- alumina with a largely disordered HfRu metal gate, with 2 interfacial O atoms per nm²: ML-r²SCAN (remark: a learned potential made the glass; this method failed a lab check) effective metal work function 3.85 eV
- zirconia with a crystalline hafnium nitride metal gate, with 4.5 interfacial O atoms per nm²: ML-r²SCAN (remark: a learned potential made the glass; this method failed a lab check) effective metal work function 3.67 eV
- hafnium oxide with a crystalline Mo₃Ti metal gate, with 7 interfacial O atoms per nm²: ML-r²SCAN (remark: a learned potential made the glass; this method failed a lab check) effective metal work function 4.22 eV
- alumina with a TiTc metal gate: ML-r²SCAN (remark: a learned potential made the glass; this method failed a lab check) effective metal work function 3.94 eV
- hafnium oxide with a Co₃Ni metal gate, with 7 interfacial O atoms per nm²: ML-r²SCAN (remark: a learned potential made the glass; this method failed a lab check) effective metal work function 5.34 eV
- hafnium oxide with a crystalline BeCr metal gate: ML-r²SCAN (remark: a learned potential made the glass; this method failed a lab check) effective metal work function 3.91 eV
- largely disordered AlBe on amorphous ZrO2 with 7 O/nm² between them: ML-r²SCAN (remark: a learned potential made the glass; this method failed a lab check) effective metal work function 3.54 eV
- alumina with a crystalline Nb₃CuN₄ metal gate, with 2 interfacial O atoms per nm²: ML-r²SCAN (remark: a learned potential made the glass; this method failed a lab check) effective metal work function 4.47 eV
- zirconia with a Ta₃Pt metal gate: ML-r²SCAN (remark: a learned potential made the glass; this method failed a lab check) effective metal work function 3.97 eV
- alumina with a CdW metal gate, with 2 interfacial O atoms per nm²: ML-r²SCAN (remark: a learned potential made the glass; this method failed a lab check) effective metal work function 4.35 eV
- hafnium oxide with an Ag₃Ta metal gate: ML-r²SCAN (remark: a learned potential made the glass; this method failed a lab check) effective metal work function 3.90 eV
- hafnium oxide with an AuMg metal gate: ML-r²SCAN (remark: a learned potential made the glass; this method failed a lab check) effective metal work function 3.50 eV
- alumina with a Ta₃Ag metal gate: ML-r²SCAN (remark: a learned potential made the glass; this method failed a lab check) effective metal work function 3.88 eV
- silica with a Sr₃Al metal gate: ML-r²SCAN (remark: a learned potential made the glass; this method failed a lab check) effective metal work function 2.85 eV
- crystalline Ta3HfN4 on amorphous Al2O3: ML-r²SCAN (remark: a learned potential made the glass; this method failed a lab check) effective metal work function 4.72 eV
- Ti3W on amorphous HfO2 with 2 O/nm² between them: ML-r²SCAN (remark: a learned potential made the glass; this method failed a lab check) effective metal work function 3.64 eV
- hafnium silicate with a crystalline titanium carbide metal gate, with 4.5 interfacial O atoms per nm²: ML-r²SCAN (remark: a learned potential made the glass; this method failed a lab check) effective metal work function 3.91 eV
- hafnium oxide with a Pt₃Ir metal gate, with 2 interfacial O atoms per nm²: ML-r²SCAN (remark: a learned potential made the glass; this method failed a lab check) effective metal work function 5.50 eV
- crystalline ZrC on amorphous ZrO2 with 2 O/nm² between them: ML-r²SCAN (remark: a learned potential made the glass; this method failed a lab check) effective metal work function 3.52 eV
- zirconia with an IrRu metal gate, with 4.5 interfacial O atoms per nm²: ML-r²SCAN (remark: a learned potential made the glass; this method failed a lab check) effective metal work function 5.17 eV
- alumina with a Sn₃Tc metal gate: ML-r²SCAN (remark: a learned potential made the glass; this method failed a lab check) effective metal work function 4.22 eV
- zirconia with a crystalline TaAlC₂ metal gate, with 2 interfacial O atoms per nm²: ML-r²SCAN (remark: a learned potential made the glass; this method failed a lab check) effective metal work function 3.71 eV
- silica with a WZr metal gate: ML-r²SCAN (remark: a learned potential made the glass; this method failed a lab check) effective metal work function 3.68 eV
- zirconia with a Cr₃Ca metal gate, with 7 interfacial O atoms per nm²: ML-r²SCAN (remark: a learned potential made the glass; this method failed a lab check) effective metal work function 3.58 eV